Predictions of a model fitted to DFT for known or invented materials (not first-principles results):

[ML-DFT-r2SCAN] Sr3La3Ag7Rh16 in Fm-3m: plasma frequency = 2.90 eV
[ML-DFT-r2SCAN] La4CuNi4Rh4 in P3m1: plasma frequency = 2.29 eV
[ML-DFT-r2SCAN] Zr6Al3V16Zn4AsC2 in Pmn21: plasma frequency = 1.34 eV
[ML-DFT-r2SCAN] La2Pt3Ge in R-3m: plasma frequency = 4.58 eV
[ML-DFT-r2SCAN] CaLaNdBiRh4 in R-3m: plasma frequency = 3.51 eV
[ML-DFT-r2SCAN] Y6Mg6Al3Zn23 in C2: plasma frequency = 3.34 eV
[ML-DFT-r2SCAN] Ni3Cu in R-3m: plasma frequency = 6.47 eV
[ML-DFT-r2SCAN] BaPdSi2 in Cmcm: plasma frequency = 4.37 eV
[ML-DFT-r2SCAN] Sr10Ca9In7As15W3 in P63mc: plasma frequency = 0.68 eV
[ML-DFT-r2SCAN] BaSr8Au4 in C2/m: plasma frequency = 2.03 eV
[ML-DFT-r2SCAN] Cu3Ga(PO4)4 in Pm: plasma frequency = 0.57 eV
[ML-DFT-r2SCAN] FIr2GeP in P4/nmm: plasma frequency = 4.02 eV
[ML-DFT-r2SCAN] LaRuAg4 in Pmma: plasma frequency = 3.38 eV
[ML-DFT-r2SCAN] TaAl in Fm-3m: plasma frequency = 5.90 eV
[ML-DFT-r2SCAN] Li2Ni12P7 in P-6: plasma frequency = 2.47 eV
[ML-DFT-r2SCAN] YPd7Sn2 in I4/mmm: plasma frequency = 4.23 eV
[ML-DFT-r2SCAN] TaTi12Al2PIr6 in Fm-3: plasma frequency = 1.82 eV
[ML-DFT-r2SCAN] LaZr4P4 in P4/nmm: plasma frequency = 3.20 eV
[ML-DFT-r2SCAN] La4YMg4Al2Pt17 in I-4m2: plasma frequency = 2.89 eV
[ML-DFT-r2SCAN] Y3RhSe2 in Immm: plasma frequency = 2.84 eV
[ML-r²SCAN+rVV10] In7Bi3 in Cmmm: plasma frequency = 5.94 eV
[ML-DFT-r2SCAN] Pd8Mg2Si in Immm: plasma frequency = 4.47 eV
[ML-DFT-r2SCAN] Ga2Sr6RhPt in Fm-3m: plasma frequency = 2.70 eV
[ML-DFT-r2SCAN] Y2Rh3O5 in Cmc21: plasma frequency = 2.87 eV